| Formula | Space group | Case | Method | Remark | Result |
|---|---|---|---|---|---|
| tetragonal Ra<sub>2</sub>Ca<sub>2</sub>SbAsSe | I4mm | for T = 300 K | ML-r²SCAN+rVV10 | - | k<sub>L</sub> (no isotope scattering) 1.5 W/m-K |
| tetragonal Co<sub>2</sub>B(110) contact on zircon-type ZrSiO<sub>4</sub>(110) | - | - | ML-r²SCAN+rVV10 with HSE06 band edges | this method failed a lab check | φ<sub>Bn</sub> 1.9 eV |
| AgFeHf2O6 | C2/c | (10-1) surface, from the bulk band edges | ML-HSE | - | ionisation energy 6.9 eV |
| Fm-3m K2PtCl6(111) on P63mc CdS(11-20) | - | - | ML-r²SCAN+rVV10 | this method failed a lab check | work of separation per unit area 0.3 J/m2 |
| α-Ga<sub>2</sub>O<sub>3</sub>(0001) with a RhO<sub>2</sub> overlayer | - | - | ML-r²SCAN with HSE06 band edges | this method failed a lab check | φ<sub>Bn</sub> 2.9 eV |
| Mg5Si | P21/m | - | ML-r²SCAN, quasi-harmonic to first order | - | direction-averaged linear expansion coefficient α<sub>L</sub>(300 K) computed with the r2SCAN functional 21 ×10⁻⁶ K⁻¹ |
| fluorite-structured BaF<sub>2</sub>(110) with a Cu(111) overlayer | - | - | ML-r²SCAN+rVV10 | this method failed a lab check | interface separation energy 0.4 J/m2 |
| rock salt-structured TaC(001) with a Pd(001) overlayer | - | - | ML-r²SCAN+rVV10 | this method failed a lab check | interface separation energy 3.4 J/m2 |
| amorphous Al55Y45 oxide | - | - | ML-r²SCAN+rVV10 | a learned potential made the glass | Young's modulus E 123 GPa |
| tetragonal Hf<sub>2</sub>In<sub>7</sub>Fe<sub>14</sub>Ag<sub>7</sub>Te<sub>29</sub>Se<sub>3</sub> | I-42m | - | ML-r²SCAN+rVV10 | - | effective mass of a hole (m*<sub>h</sub>) 2.8 m_e |
| Ge | R-3m | dilute Ag solute | ML-r²SCAN+rVV10 | - | heat of solution with respect to the pure elemental solute 1.6 eV |
| monoclinic mercurous molybdate (Hg<sub>2</sub>MoO<sub>4</sub>) | C2/c | Mo-site vacancy (V<sub>Mo</sub>) | ML-r²SCAN with HSE06 band edges | further charges may be stable | E(1+/0) - E<sub>VBM</sub> 0.6 eV |